Estimated by a model fitted to DFT

[ML-predicted r2SCAN+rVV10] CsCl-type NdCd(110) with a monoclinic Sr2Ru3O10(100) overlayer: work of interfacial separation = 3.92 J m-2
[ML-predicted r2SCAN+rVV10] cubic Cu3TaSe4(110) with a cubic PbTe(110) overlayer: work of interfacial separation = 0.66 J m-2
[ML-predicted r2SCAN+rVV10] cubic ZnS(110) with a B2 VTc(111) overlayer (remark: this method failed a lab check: work of separation): work of interfacial separation = 2.38 J m-2
[ML-predicted r2SCAN+rVV10] rhombohedral CrI3(0001) with an orthorhombic CaSO4(100) overlayer: work of interfacial separation = 0.21 J m-2
[ML-predicted r2SCAN+rVV10] Fm-3m Yb(100) on I4/mmm TiGa3(112): work of interfacial separation = 2.14 J m-2
[ML-predicted r2SCAN+rVV10] tetragonal CuGaS2(110) with a δ-Ni2Si(100) overlayer (remark: this method failed a lab check: work of separation): work of interfacial separation = 1.61 J m-2
[ML-predicted r2SCAN+rVV10] pyrite-type CuS2(100) with a fcc Co(100) overlayer: work of interfacial separation = 3 J m-2
[ML-predicted r2SCAN+rVV10] Pnma TiSi(001) on Pm-3m RuAl(100): work of interfacial separation = 5.53 J m-2